According to ML-DFT-r2SCAN, NiRh2Cr3 in Cmmm has a hydrostatic bulk modulus of 171 GPa.